Machine-learning estimates, not calculations

We ran ML-predicted HSE06 on the nearest-neighbour configuration of Sb occupying one Si site and Se occupying one Si site in diamond cubic Si [Fd-3m] and found that its energy gain upon Sb_Si(+1) + Se_Si(0) + e⁻ → Sb_Si–Se_Si(0) is 0.78 eV.
We ran ML-HSE06 on substitutional Ni on the In sublattice paired with W at an In site in zinc-blende InP [F-43m] and found that its binding energy (positive if they attract) (Fermi level at the conduction band's bottom) is 0.25 eV.
When Al on Hf's site next to Sr on Hf's site in monoclinic HfO2 [P21/c] is calculated with ML-predicted HSE06, the association energy for Al_Hf(-1) + Sr_Hf(0) → Al_Hf–Sr_Hf(-1) is 1.77 eV.
We ran ML-HSE06 on the first-neighbour pair formed by Cu at an interstitial site and one Al atom in place of a host Si atom in 4H-SiC and found that its complex binding energy, Al_Si(-1) + Cu_i(+1) → Al_Si–Cu_i(0) is 0.85 eV.